Learned estimates of DFT results for known or invented materials:

We ran ML-HSE06 with spin-orbit coupling where it matters, averaged at 300 K, over all directions on Sn2Zn2As3P in C2 and found that its avg. mh* at the HSE06 level is 0.34 mₑ.
When the barium yttrium gallium sulfide BaYGaS4 in P2_1/m is calculated with ML-r²SCAN+rVV10, the hole effective mass mp* is 0.74 mₑ.
We ran ML-r²SCAN+rVV10 on the potassium sodium titanium sulfide K2Na2TiS4 in C222 and found that its hole effective mass mp* is 1.81 mₑ.
We ran ML-r²SCAN+U+rVV10 on the cesium plutonium bromide Cs3Pu2Br9 in P6_3/mmc and found that its hole effective mass mp* is 20.6 mₑ.
When LiBr3 in R-3m is calculated with ML-r²SCAN+rVV10, the hole effective mass mp* is 1.38 mₑ.
When SrPo2F10 in P2_1/m is calculated with ML-r²SCAN+rVV10, the hole effective mass mp* is 4.1 mₑ.
When K2BaCaNb2O8 in P-3m1 is calculated with an ML model of a calculation of effective masses (r²SCAN on HSE06's structure, without spin-orbit coupling), the average effective mass of holes is 4.1 mₑ.
When the copper strontium oxide Cu3SrO4 in Amm2 is calculated with ML-DFT-r2SCAN, the hole effective mass mp* is 1.21 mₑ.
We ran ML-r²SCAN+rVV10 on Al8Ag8I7Br24Cl in Pmmn and found that its hole effective mass mp* is 3.9 mₑ.
We ran ML-r²SCAN+rVV10 on the cesium lithium strontium bromide Cs2LiSrBr5 in P4/mmm and found that its hole effective mass mp* is 2.21 mₑ.
We ran ML-r²SCAN+rVV10 on C10H20N2NiO4 in P21/c and found that its hole effective mass mp* is 13.0 mₑ.
We ran ML-r²SCAN+U+rVV10 on the thallium tin manganese chloride Tl3SnMn2Cl9 in P-3m1 and found that its hole effective mass mp* is 2.07 mₑ.
We ran ML-r²SCAN+U on CrMnAs2O7 in P-1 and found that its hole effective mass mp* is 14.0 mₑ.
We ran ML-r²SCAN+U on V2Y2Si3O12 in I4_1/acd and found that its hole effective mass mp* is 18.4 mₑ.
When Mn5SrH2S4O16 in C2 is calculated with ML-r²SCAN+U, the hole effective mass mp* is 13.1 mₑ.
When RbAsCl4 in P2_1/c is calculated with ML-r²SCAN+rVV10, the hole effective mass mp* is 4.4 mₑ.
When Te9H9NO2 in P-1 is calculated with ML-r²SCAN+rVV10, the hole effective mass mp* is 0.91 mₑ.
We ran ML-r²SCAN+rVV10 on Mg(AsF6)2 in P-1 and found that its hole effective mass mp* is 24.6 mₑ.
We ran ML-DFT-r2SCAN on the potassium gallium hydride KGaH4 in Pnma and found that its hole effective mass mp* is 2.70 mₑ.
When PAsO4 in Pmn2_1 is calculated with ML-DFT-r2SCAN, the hole effective mass mp* is 2.21 mₑ.
When C15H15V3PdGe in P-1 is calculated with ML-r²SCAN+rVV10, the hole effective mass mp* is 9.9 mₑ.
We ran ML-r²SCAN+U on K2Cu4O17S4 in P-42_1c and found that its hole effective mass mp* is 20.0 mₑ.
We ran ML-r²SCAN+rVV10 on C9H15N5O3 in P-1 and found that its hole effective mass mp* is 8.9 mₑ.
We ran ML-r²SCAN+rVV10 on the rubidium mercury bismuth selenide RbHgBiSe3 in R-3m and found that its hole effective mass mp* is 1.04 mₑ.